Machine-learning estimates, not calculations

cubic GaAs, Cl(As)-S(As) associate by estimated HSE06 hybrid DFT (remark: shallow levels aren't counted) => (3+/+) transition level above the valence band 0.61 eV
α-GaN, C(Ga)-Niᵢ associate by estimated HSE06 hybrid DFT (remark: shallow levels aren't counted) => (2+/+) double donor level above the valence band 1.23 eV
zircon-type HfSiO₄, Br(O)-Ga(Si) associate by estimated HSE06 hybrid DFT (remark: shallow levels aren't counted) => (+/0) donor level above the valence band 1.04 eV
2H-AlN, C(N)-Nb(Al) associate by ML-estimated HSE06 hybrid DFT (remark: shallow levels aren't counted) => (2+/+) double donor level above the valence band 0.05 eV
beta-Ga₂O₃, Al(Ga)-Cuᵢ associate by surrogate HSE06 hybrid DFT (remark: shallow levels aren't counted) => (+/−) transition level above the valence band 4.12 eV
HfO₂ (Pca2₁, No. 29), defect pair of Na at an interstitial site and vanadium at an interstitial site by ML-estimated HSE06 hybrid DFT (remark: shallow levels aren't counted) => (3+/2+) triple donor level above the valence band 3.08 eV
HfZrO4 (Pc), Be on Hf's site next to In on Hf's site, an ordered alloy by surrogate HSE06 hybrid DFT (remark: shallow levels aren't counted) => (−/3−) transition level above the valence band 1.74 eV
m-ZrO₂, Nb(Zr)-W(Zr) associate by surrogate HSE06 hybrid DFT (remark: shallow levels aren't counted) => (−/2−) double acceptor level above the valence band 4.97 eV
4H-SiC (P63mc), Sn on Si's site next to a vacancy of C by estimated HSE06 hybrid DFT (remark: shallow levels aren't counted) => (−/2−) double acceptor level above the valence band 2.82 eV